| Crystal | Space group | Functional | Resistivity times mean free path along worst axis [×10⁻¹⁶ Ω m²] |
|---|---|---|---|
| Pd2Si | Pnma | ML-r2SCAN | 24 |
| Cu6ReIr4Rh7 | R3m | ML-r2SCAN | 17 |
| Zr4In2Cu12Pt3Au5 | P4mm | ML-r2SCAN | 48 |
| SrCoZn | P-6m2 | ML-r2SCAN | 70 |
| ScZrBi | P4/nmm | ML-r2SCAN+rVV10 | 39 |
| MgWIn2 | Cmcm | ML-r2SCAN | 38 |
| Ag4SbTe2PSe4 | P4mm | ML-r2SCAN+rVV10 | 314 |
| Ca2Co5Cu6Ag6 | C2/m | ML-r2SCAN | 23 |
| Be17Ga34Ag6 | P-4n2 | ML-r2SCAN | 42 |
| ScAuTa | I4/m | ML-r2SCAN | 27 |
| ZrV5Ni4MoW | P-3m1 | ML-r2SCAN | 23 |
| YHf2N3 | P-3m1 | ML-r2SCAN | 12 |
| KAg3Cl6 | Cmmm | ML-r2SCAN+rVV10 | 252 |
| HfTa2Nb3 | C2/m | ML-r2SCAN | 9 |
| LaAlZnGaCu | P-3m1 | ML-r2SCAN | 20 |
| Pd5Cu4Al | P4/mmm | ML-r2SCAN | 18 |
| La6MgIr2 | C2/m | ML-r2SCAN | 31 |
| Hf3Ni3Zn | Cmcm | ML-r2SCAN | 27 |
| Y4CuPd3 | Pmm2 | ML-r2SCAN | 28 |
| Y3Mg3CuPtIn | P-6 | ML-r2SCAN | 26 |
| Ba3Mg11In14Hg2 | Cmmm | ML-r2SCAN | 48 |
| Zr3V5 | I4/mmm | ML-r2SCAN | 27 |
| TaBi4 | P-1 | ML-r2SCAN+rVV10 | 40 |
| Mg14ZrAu | Amm2 | ML-r2SCAN | 26 |